Estimated by a model fitted to DFT

| compound | method | remark | work of separation per unit area [J/m^2] |
|---|---|---|---|
| CuAl₂(110)/Li₂O(111) junction | ML-estimated r2SCAN+rVV10 | this method failed a lab check: work of separation | 0.9 |
| ScPt₃(100)/BaSrTi₂O₆(110) [perovskite (100)] junction | ML-estimated r2SCAN+rVV10 | this method failed a lab check: work of separation | 2.66 |
| LaMg₃(111)/PtIn₂(111) junction | ML-estimated r2SCAN+rVV10 | - | 1.98 |
| ThS₂(100)/Mg₂NF(001) junction | ML-estimated r2SCAN+rVV10 | - | 0.55 |
| Mo₂C(101)/CaCrO₄(100) junction | ML-estimated r2SCAN+rVV10 | this method failed a lab check: work of separation | 2.24 |
| AcH₂(110)/Zr₃Te(101) junction | ML-estimated r2SCAN+rVV10 | - | 1.58 |
| Hf(0001)/MnF₂(101) junction | ML-estimated r2SCAN+rVV10 | this method failed a lab check: work of separation | 2.9 |
| bcc W(100)/Cs₂PbCl₆(100) junction | ML-estimated r2SCAN+rVV10 | this method failed a lab check: work of separation | 0.73 |